- antifluorite Na2O(110)/rock-salt MgO(100) stack: ML-r²SCAN+rVV10 interface dipole Δ -1.0 eV
- I4/mmm Hf3Te2(001) on Fd-3m Ge(110), fit 4: ML-r²SCAN+rVV10 interface dipole Δ -0.6 eV